According to ML-HSE06, Sr4Tl4Sb4I3Cl21 (P312) has an estimated band gap of 3.13 eV. At the ML-r2SCAN+rVV10 with HSE06 band edges level, LaOF(001) contacted by LaSb(100) (remark: this method failed a lab check) shows an electron barrier of 2.71 eV. According to ML-r2SCAN, Ta2NiO4Se2 (C2/c) has a mean electron mass of 0.95 electron masses. At the ML-BEEF-vdW, on RPBE's structures level, the (10-12) surface of ScNa2 (P-3m1) shows an adsorption energy of OH by BEEF-vdW of -2.10 eV. According to ML-r2SCAN, Ba3Cd2Sc2As2O5 (I4/mmm) has a shear modulus of 44.7 GPa. At the ML-r2SCAN level, the Ba2Sm2O5(131) surface (Cmce) (remark: 4f levels left out) shows an ionization potential of 3.98 eV. According to ML-r2SCANh, Sr7HgW8O32 (I41/a) has a static permittivity of 9.9. At the ML-r2SCAN level, Y6Rh2Pt (P-3m1) shows an energy of formation of -0.69 eV per atom. At the ML-r2SCAN with HSE06's shift level, melt-quenched amorphous (ZnO)0.57(ZrO2)0.23(BaO)0.2 (remark: a learned potential made the glass; this method failed a lab check) shows an estimated Tauc gap of 3.68 eV. At the ML-r2SCAN+rVV10 level, ML GeS contacted by Td-MoTe2 shows a unrelaxed work of separation of 0.31 J/m². At the ML-r2SCAN+rVV10 with HSE06 band edges level, BaNiO3(10-10) contacted by Ir3Si(001) (remark: this method failed a lab check) shows an electron barrier of 0.47 eV. According to ML-r2SCAN, the BaRh2Ge2(001) surface (I4/mmm) has a surface energy of 0.79 J/m². According to ML-PBE0, NaInTi2O6 (R-3) has an energy of formation of -2.64 eV per atom. According to ML-r2SCAN+rVV10, K3La2USe6 (R-3m) has a mean electron mass of 0.62 electron masses. According to ML-r2SCAN, RhCo2In (Fm-3m) has a bulk modulus of 169 GPa. At the ML-r2SCAN+U level, Bi2CoSnO6 (Pm) shows an estimated band gap of 2.13 eV. According to ML-HSE06, NH5InP3O10 (P-1) has an electronic permittivity of 2.48. At the ML-r2SCAN level, RhGe on AlP(110) shows an interface energy of 0.97 J/m². According to ML-r2SCAN+rVV10, melt-quenched amorphous (In2O3)0.282(SnO2)0.47(ZnO)0.188(Ga2O3)0.06 (remark: a learned potential made the glass) has a density of 6.54 g/cm³. At the ML-r2SCAN level, the SrAlB3O7(110) surface (Cmme) (from the bulk band edges) shows an ionization potential of 7.83 eV. At the ML-r2SCAN level, the Ru(Mo) alloy at 750 K shows a free energy of segregation to grain boundaries of -0.15 eV. According to ML-r2SCAN+rVV10 with HSE06 band edges, I4/mmm In(110) on R-3c InF3(0001) (remark: this method failed a lab check) has an electron barrier of 0.81 eV. At the ML-r2SCAN level, Ni2MgIn (P4/mmm) shows an energy of formation of -0.16 eV per atom. At the ML-r2SCAN level, Bi7Th2C3N3F6 (P3m1) shows a shear modulus of 27.7 GPa.